Machine-learning estimates, not calculations

surrogate r²SCAN+rVV10 predicts that Ag (111) in contact with Al2SiO5 (001) (andalusite type) (remark: this method failed a lab check: a work of adhesion's change between two substrates) has a reversible work per unit area to separate the interface into two free surfaces of 0.64 J/m2.

surrogate r²SCAN+rVV10 gives cubic CdF2 (111) deposited on rhombohedral InF3 (0001) a work per unit area to separate the interface into two free surfaces of 0.51 J/m2.

surrogate r²SCAN+rVV10 gives cubic Ag (111) deposited on cubic PaIr3 (100) a work per unit area to separate the interface into two free surfaces of 2.83 J/m2.

surrogate r²SCAN+rVV10 predicts that hexagonal Ru (0001) deposited on cubic Cu15Si4 (100) has a work per unit area to separate the interface into two free surfaces of 3.85 J/m2.